Values estimated by a neural network for possibly hypothetical materials

When amorphous As36Sb31Se33 is calculated with ML-r2SCAN+rVV10 (remark: a learned potential made the glass), the energy of formation is 0.0 eV per atom.